Neural-network predictions for materials that may not exist (not simulated directly)

Formula, Space group, Functional, Interconnect figure of merit ρλ [×10⁻¹⁶ Ω m²]
tetragonal MgAg5Si, "P4/mmm, no. 123", ML-r²SCAN, 10.9